Surrogate-model predictions for real and hypothetical materials

Q: What does ML-r2SCAN+rVV10 with HSE06 band edges give for Al_Se in CoAl2Se4 [Pna21] (remark: further charges may be stable)?
A: The transition level below conduction band (+1/0) is 1.40 eV.

Q: What does ML-r2SCAN meta-GGA give for K3AlTa2O8 [C2/c]?
A: The distance to the next conduction band is 0.24 eV.